Estimated by a model fitted to DFT

HfO2 in Pca21, Be on Hf's site next to interstitial Hf by ML-HSE06 => association energy for Fermi energy at mid-gap (energy released on pairing) 3.68 eV
4H-SiC in P63mc, Al on Si's site next to Al on Si's site by ML-HSE06 => association energy for Fermi energy at the valence band edge (energy released on pairing) 0.23 eV
α-Al2O3, P_{O}–C_{i} center by surrogate HSE06 => association energy for Fermi energy at the conduction band edge (energy released on pairing) 0.01 eV